Surrogate-model predictions

P63/mmc AgCoO2(10-10) on P-3m1 Ba3MgNb2O9(10-12)
functional: ML-predicted r2SCAN+rVV10
ideal work of separation (W_sep): 1.3 J/m^2

P63/mmc La(0001) on Fm-3m Cs2TeCl6(111)
functional: ML-predicted r2SCAN+rVV10
remark: this method failed a lab check: work of separation
ideal work of separation (W_sep): 1.7 J/m^2

YAg(100) on a Ho2O2Se(01-11) substrate
functional: ML-predicted r2SCAN+rVV10
remark: this method failed a lab check: work of separation
ideal work of separation (W_sep): 2.2 J/m^2

Im-3m Ta(110) on P63/mcm Hf5Si3(0001)
functional: ML-predicted r2SCAN+rVV10
ideal work of separation (W_sep): 4.2 J/m^2